# Machine-learning estimates for materials that may not exist

| compound | symmetry | functional | result |
|---|---|---|---|
| Sc2Ru6BC | Fm-3m | ML-r²SCAN | unscreened plasma frequency 4.2 eV |
| Ti2Cd2C3 | P-3m1 | ML-r²SCAN | ħω_p (r²SCAN) 4.0 eV |
| In2RhPt9 | P4/mmm | ML-r²SCAN | unscreened plasma frequency 4.0 eV |
| Ni12Al3Si | P4/mmm | ML-r²SCAN | unscreened plasma frequency 3.2 eV |
| SnSb4P3 | R3m | ML-r²SCAN, from the Fermi surface | average unscreened plasma frequency 3.0 eV |
| Mg5Mn6Zn | Immm | ML-r²SCAN | unscreened plasma frequency 3.8 eV |
| Y5Ta2C7 | Cmmm | ML-r²SCAN | unscreened plasma frequency 2.5 eV |
| Mg2Zn4Ir3Ge | P-4m2 | ML-r²SCAN | unscreened plasma frequency 4.3 eV |
| Mg2ZnNi2P | P-42m | ML-r²SCAN | unscreened plasma frequency 4.5 eV |
| La2NbPt4Sb3 | P-4m2 | ML-r²SCAN | unscreened plasma frequency 2.3 eV |
| Cu3Ni4Au | Pmma | ML-r²SCAN | unscreened plasma frequency 4.8 eV |
| Y3Zr12AlTc3N9O4 | Pm-3m | ML-r²SCAN | unscreened plasma frequency 3.6 eV |
| La2Au3Zn6 | P-62m | ML-r²SCAN | unscreened plasma frequency 3.9 eV |
| CrMn2CP | Cmcm | ML-r²SCAN | unscreened plasma frequency 2.0 eV |
| La2Co2Ge2C | C2/m | ML-r²SCAN | unscreened plasma frequency 2.4 eV |
| Ca4Tm2Mg2InAu5 | Fm-3m | ML-r²SCAN | unscreened plasma frequency 3.4 eV |